Surrogate-model predictions

With ML-predicted r2SCAN+rVV10, we obtain for a hexagonal Hf<sub>5</sub>Si<sub>3</sub>(10-11)/PuBr3-type dysprosium chloride (010) stack (remark: this method failed a lab check: work of separation) an interfacial work of separation of 1.29 J m⁻². With ML-predicted r2SCAN+rVV10, we obtain for P21/m MoTe2(001) on R-3m RbSmO2(10-11) (remark: this method failed a lab check: work of separation) an interfacial work of separation of 0.41 J m⁻².